# ML estimates for possibly hypothetical materials

Re2Ge6WO15 (C2), Cl substituting for O (Cl_O) | ML-HSE06 (remark: further charges may be stable) | (0/+1) level relative to the valence band maximum 1.17 eV
CdS (P6_3mc), F substituting for S (F_S) | ML-HSE06 (remark: further charges may be stable) | (0/+1) level relative to the valence band maximum 2.14 eV
BaMg2As2 (P-3m1), Sm on Ba's site | ML-r²SCAN+rVV10 with HSE06 band edges (remark: further charges may be stable; 4f levels left out) | (0/+1) level relative to the valence band maximum 1.64 eV
Cs2KScF6 (P2_1), native F interstitial (F_i) | ML-HSE06 (remark: further charges may be stable) | (0/+1) level relative to the valence band maximum 0.85 eV
LaTaO4 (I4_1/a), antisite Ta on the La sublattice (Ta_La) | ML-r²SCAN with HSE06 band edges (remark: further charges may be stable) | (0/+1) level relative to the valence band maximum 4.92 eV
LaCuHf2N4 (Cmcm), Sc substituting for Cu (Sc_Cu) | ML-r²SCAN with HSE06 band edges (remark: further charges may be stable) | (0/+1) level relative to the valence band maximum 0.98 eV
Al6ZnCd2Se6O6 (Pm), In substituting for Cd (In_Cd) | ML-r²SCAN+rVV10 with HSE06 band edges (remark: further charges may be stable) | (0/+1) level relative to the valence band maximum 2.19 eV
BaLaCuTeS2 (Cmcm), antisite Te on the Ba sublattice (Te_Ba) | ML-r²SCAN with HSE06 band edges (remark: further charges may be stable) | (0/+1) level relative to the valence band maximum 0.29 eV
TiO2 (P42/mnm), interstitial Cu | ML-r²SCAN with HSE06 band edges (remark: further charges may be stable) | (0/+1) level relative to the valence band maximum 3.28 eV
SrY4Si5O17 (P21/m), Y on Sr's site | ML-HSE06 (remark: further charges may be stable) | (0/+1) level relative to the valence band maximum 6.05 eV
Na4TaNb3O12 (P-4), O vacancy | ML-r²SCAN with HSE06 band edges (remark: further charges may be stable) | (0/+1) level relative to the valence band maximum 4.13 eV
BaSr3O4 (Cmmm), Mn on Sr's site | ML-HSE06 (remark: further charges may be stable) | (0/+1) level relative to the valence band maximum 1.80 eV
ErMoO4Cl (C2/m), H at an interstitial site (H_i) | ML-r²SCAN with HSE06 band edges (remark: further charges may be stable; 4f levels left out) | (0/+1) level relative to the valence band maximum 2.56 eV
KAuIn2SeS3 (P3m1), S vacancy (V_S) | ML-DD-RSH-CAM (remark: further charges may be stable) | (0/+1) level relative to the valence band maximum 1.05 eV
Ag2MoS4 (P-42m), native Ag interstitial (Ag_i) | ML-HSE06 (remark: further charges may be stable) | (0/+1) level relative to the valence band maximum 1.05 eV
Li3NbO4 (I-43m), Cr substituting for Li (Cr_Li) | ML-r²SCAN with HSE06 band edges (remark: further charges may be stable) | (0/+1) level relative to the valence band maximum 4.49 eV
RhSnS (P2_1/c), H at an interstitial site (H_i) | ML-DD-RSH-CAM (remark: further charges may be stable) | (0/+1) level relative to the valence band maximum 0.37 eV
chalcopyrite InGaSb2, native In interstitial (In_i) | ML-HSE06 (remark: further charges may be stable) | (0/+1) level relative to the valence band maximum 0.58 eV
Zn2SiO4 (Cmc2_1), O vacancy (V_O) | ML-r²SCAN with HSE06 band edges (remark: further charges may be stable) | (0/+1) level relative to the valence band maximum 2.59 eV
FeTaO4 (Pnna), native O interstitial (O_i) | ML-r²SCAN with HSE06 band edges (remark: further charges may be stable) | (0/+1) level relative to the valence band maximum 1.32 eV
Ce(AsO4)Cl (C2/m), As vacancy (V_As) | ML-HSE06 (remark: further charges may be stable) | (0/+1) level relative to the valence band maximum 1.46 eV
Hg3Si2O7 (I4/mmm), native Hg interstitial (Hg_i) | ML-HSE06 (remark: further charges may be stable) | (0/+1) level relative to the valence band maximum 1.86 eV
ScN (P6_3mc), Mo substituting for Sc (Mo_Sc) | ML-HSE06 (remark: further charges may be stable) | (0/+1) level relative to the valence band maximum 2.49 eV
Sc2S3 (C2/m), Cl substituting for S (Cl_S) | ML-r²SCAN with HSE06 band edges (remark: further charges may be stable) | (0/+1) level relative to the valence band maximum 1.89 eV